Values estimated by a neural network:

ML-r²SCAN+rVV10 run on antimony(0001)/V-terminated 211 MAX-type vanadium aluminum carbide (0001) interface (remark: this method failed a lab check) finished: W_sep = 2.06 J m⁻²
ML-r²SCAN+rVV10 run on Pm-3m rubidium auride (100) grown on Fm-3m barium fluoride (111) (remark: this method failed a lab check) finished: W_sep = 0.36 J m⁻²
ML-r²SCAN+rVV10 run on P6_3/mmc tantalum disulfide (0001) grown on P4/mmm CoPt(100) (remark: this method failed a lab check) finished: W_sep = 2.04 J m⁻²
ML-r²SCAN run on LiZn2AlS4 (space group Pc), (230) surface finished: surface energy γ = 0.54 J m⁻²
ML-r²SCAN run on ZnScGaO4 (space group P2/m) finished: average electron effective mass = 0.36 m₀
ML-r²SCAN run on CO2 (space group Pca2_1), (100) face finished: surface energy γ = 0.09 J m⁻²
ML-r²SCAN with hybrid band edges run on a-Ca2Ga2O5 deposited on InGaAs2 (remark: a learned potential made the glass; this method failed a lab check) finished: conduction-band offset ΔE_c (insulator relative to the semiconductor) = 1.79 eV
an ML model of the study of adsorption in HSE06 (starting from r²SCAN's structures) run on CGe4O5 (space group C2/m), (11-1) face finished: energy of adsorption of CO from the Heyd–Scuseria–Ernzerhof (HSE06) functional = -0.26 eV